We take the ML-estimated band-gap energy of Cs₂WO₃.₃₉Cl₂.₆₁ to be 3.8 eV.
entry: Na₄WO₅ | ML-estimated band gap | 4.1 eV